Machine-learning estimates, not calculations

When the nitrogen-sulfur pair (N(Ge)–S(Ge)) in zincblende Si0.5Ge0.5 (long-range-ordered alloy) is calculated with estimated hybrid DFT (HSE06), the complex binding energy (neutral defects, positive means attraction) is 1.16 eV.
We ran ML-hybrid DFT (HSE06) on the tellurium-yttrium pair (Te(O)–Y(Zr)) in monoclinic ZrO2 (P21/c, no. 14) (remark: shallow levels aren't counted) and found that its charge-state transition level (-/2-) referenced to the VBM is 5.18 eV.
We ran estimated hybrid DFT (HSE06) on Y on Ga's site next to interstitial Ni in zinc-blende GaAs (F-43m) and found that its complex binding energy ((Y(Ga)-Ni(i))²⁺ formed from Y(Ga)⁰ + Ni(i)²⁺, positive means attraction) is 0.13 eV.
When Cl on O's site next to Li on Ga's site in β-Ga2O3 (C2/m) is calculated with surrogate hybrid DFT (HSE06) (remark: shallow levels aren't counted), the charge-state transition level (2+/+) under the CBM is 3.55 eV.
When the gallium-lithium pair (Ga(i)–Li(i)) in GaN is calculated with surrogate hybrid DFT (HSE06), the complex binding energy (p-type limit, E_F = E_v, positive means attraction) is -1.02 eV.
We ran ML-predicted hybrid DFT (HSE06) on the titanium-nickel pair (Ti(Hf)–Ni(i)) in monoclinic HfO2 (P21/c, no. 14) and found that its complex binding energy ((Ti(Hf)-Ni(i))⁺ formed from Ti(Hf)⁰ + Ni(i)⁺, positive means attraction) is 0.41 eV.
We ran ML-estimated hybrid DFT (HSE06) on C on Si's site next to interstitial Mn in diamond cubic Si (Fd-3m) and found that its complex binding energy (neutral defects, positive means attraction) is 0.19 eV.
When diffusion of the W(In)-V(In) complex in In2O3 (Ia-3, no. 206) (bixbyite, neutral charge state) is calculated with ML-hybrid DFT (HSE06), the migration barrier is 3.13 eV.
When migration of the arsenic interstitial in Al2O3 (C2/m, no. 12) (θ-phase, 5+ charge state) is calculated with estimated DFT (r2SCAN), the migration barrier is 2.09 eV.
When the boron-titanium pair (B(N)–Ti(B)) in hexagonal BN is calculated with estimated hybrid DFT (HSE06) (remark: shallow levels aren't counted), the charge-state transition level (+/0) under the CBM is 3.61 eV.
We ran estimated hybrid DFT (HSE06) on the aluminum-iodine pair (Al(Cd)–I(Te)) in CdTe and found that its complex binding energy (neutral defects, positive means attraction) is -0.35 eV.
When the calcium-nitrogen pair (Ca(Zr)–N(O)) in ordered Hf0.5Zr0.5O2 (Pc, no. 7) (long-range-ordered alloy) is calculated with ML-hybrid DFT (HSE06) (remark: shallow levels aren't counted), the charge-state transition level (3+/2+) referenced to the VBM is 1.41 eV.
We ran estimated hybrid DFT (HSE06) on N on O's site next to Se on O's site in cubic Y2O3 (Ia-3) (remark: shallow levels aren't counted) and found that its charge-state transition level (+/0) referenced to the VBM is 2.45 eV.
When the iron-lanthanum pair (Fe(Ga)–La(Ga)) in GaP is calculated with estimated hybrid DFT (HSE06), the complex binding energy (p-type limit, E_F = E_v, positive means attraction) is 0.2 eV.
We ran estimated hybrid DFT (HSE06) on the copper-selenium pair (Cu(i)–Se(i)) in ZnSe (remark: shallow levels aren't counted) and found that its charge-state transition level (+/-) under the CBM is 0.19 eV.
When B on C's site next to Mg on Si's site in 4H-SiC (P63mc) is calculated with estimated hybrid DFT (HSE06), the complex binding energy ((B(C)-Mg(Si))⁻ formed from B(C)⁻ + Mg(Si)⁰, positive means attraction) is 1.14 eV.
We ran estimated hybrid DFT (HSE06) on the gallium-tin pair (Ga(Al)–Sn(Al)) in AlN (remark: shallow levels aren't counted) and found that its charge-state transition level (+/-) referenced to the VBM is 4.49 eV.
We ran surrogate DFT (r2SCAN) on migration of the molybdenum interstitial in WSe2 (P63/mmc, no. 194) (bulk 2H, 1+ charge state) and found that its migration barrier is 1.33 eV.
We ran ML-hybrid DFT (HSE06) on the lutetium-fluorine pair (Lu(Zn)–F(i)) in InGaZnO4 (P2/m, no. 10) (long-range-ordered alloy) and found that its complex binding energy ((Lu(Zn)-F(i))⁺ formed from Lu(Zn)⁺ + F(i)⁰, positive means attraction) is 0.54 eV.
We ran ML-predicted hybrid DFT (HSE06) on the carbon-potassium pair (C(i)–K(i)) in MgO (remark: shallow levels aren't counted) and found that its charge-state transition level (3+/2+) referenced to the VBM is 2.03 eV.
We ran ML-predicted hybrid DFT (HSE06) on the gallium-copper pair (Ga(Mo)–Cu(i)) in 2H-MoS2 (remark: shallow levels aren't counted) and found that its charge-state transition level (0/-) referenced to the VBM is 0.12 eV.
We ran estimated hybrid DFT (HSE06) on the nitrogen-sodium pair (N(i)–Na(i)) in wurtzite BeO (remark: shallow levels aren't counted) and found that its charge-state transition level (0/2-) referenced to the VBM is 6.72 eV.
When the silver-iron pair (Ag(Sn)–Fe(Sn)) in α-SnO is calculated with estimated hybrid DFT (HSE06), the complex binding energy (neutral defects, positive means attraction) is 0.61 eV.
When Ni migration by the interstitial mechanism in La2O3 (P-3m1) (hexagonal, charge +1) is calculated with surrogate hybrid DFT (HSE06), the migration barrier is 0.65 eV.